| Compound | Theory | Valence-band edge of the film above that of the substrate [eV] |
|---|---|---|
| orthorhombic CaPtO3(110)/tetragonal BaZrN2(001) | ML-r²SCAN+rVV10 with HSE06 band edges | -0.79 |
| TiO2(110) (P4_2/mnm)/tetragonal La2O2Te(102), coincidence cell 2 | ML-r²SCAN+rVV10 with HSE06 band edges | -3.00 |
| cubic La2Sn2O7(100)/orthorhombic ZnAs(001) | ML-r²SCAN+rVV10 with HSE06 band edges | -2.93 |
| tetragonal ZnAl2Se4(001)/cubic Ge(100) | ML-r²SCAN+rVV10 with HSE06 band edges | -1.76 |